Machine-learning estimates, not calculations

Task: estimate the ML-estimated r2SCAN+rVV10 result for Pm-3m SrHg(100) on Fm-3m CaSe(100) (remark: this method failed a lab check: work of separation).
Answer: ideal work of separation 0.5 J m-2